Properties predicted by machine learning

[ML-r2SCAN] CuRuSe₄ (space group P2₁/c): plasma energy in r2SCAN = 2.48 eV